# Predictions of a model fitted to DFT for real and hypothetical materials

ZrVMn in Amm2 by ML-r²SCAN → E_coh 4.63 eV per atom
LaHfO2(PO4) in P21/c by ML-r2SCAN+rVV10 → E_coh 6.97 eV per atom
TaHgS2 in P6_3/mmc by ML-r²SCAN → E_coh 4.60 eV per atom
SrSe3 in P-42_1m by ML-r²SCAN → E_coh 3.50 eV per atom
Ti4SrO6 in P4/mmm by ML-r²SCAN → E_coh 6.48 eV per atom
BeBr2 in R-3m by ML-r2SCAN+rVV10 → E_coh 3.30 eV per atom
Ga2PdCo in Fm-3m by ML-r2SCAN+rVV10 → E_coh 4.22 eV per atom
Dy2Tc3Ge in P63/mmc by ML-r²SCAN → E_coh 5.63 eV per atom
Mo7Si in I4/mmm by ML-r²SCAN → E_coh 5.58 eV per atom
SiPSe in C2/m by ML-r2SCAN+rVV10 → E_coh 3.96 eV per atom
Zn2W3O8 in P2 by ML-r²SCAN → E_coh 5.80 eV per atom
TaMg7Rb16Te16 in P1 by ML-r2SCAN+rVV10 → E_coh 2.95 eV per atom
IrMg2Ca8 in C2/m by ML-r²SCAN → E_coh 2.55 eV per atom
Sr8RuZn2 in C2/m by ML-r²SCAN → E_coh 2.11 eV per atom
RhNi2NbB in P4/mmm by ML-r²SCAN → E_coh 5.75 eV per atom
In4W3O15 in Pm by ML-r²SCAN → E_coh 5.57 eV per atom
LaZn8AgSb2Pt6 in I4/mmm by ML-r²SCAN → E_coh 3.72 eV per atom
Pt2Pd2CrTi in F-43m by ML-r²SCAN → E_coh 5.20 eV per atom
AuRhMg4 in F-43m by ML-r²SCAN → E_coh 3.03 eV per atom
Cu6YSi2 in P-3m1 by ML-r²SCAN → E_coh 4.37 eV per atom
Cu4GeS2F4 in P4/mnc by ML-r2SCAN+rVV10 → E_coh 3.96 eV per atom
Ru4CaSi2 in Cmmm by ML-r²SCAN → E_coh 5.68 eV per atom
LaY8Al8Si6Ir2 in P3 by ML-r²SCAN → E_coh 5.14 eV per atom